Surrogate-model predictions

When CaPtO3 (010) (Cmcm)/SrMg2N2 (0001) (P-3m1) is calculated with ML-predicted r2SCAN+rVV10, the work of separation is 1.5 J/m².
We ran ML-predicted r2SCAN+rVV10 on SnO2 (101) (P42/mnm)/Bi2MgO6 (101) (P42/mnm) and found that its work of separation is 1.9 J/m².